Values estimated by a neural network

At the ML-HSE06 level, a C₁₂H₈Ag₂N₄(100) slab [C2/c] (from the bulk band edges) shows an ionization energy of 5.80 eV.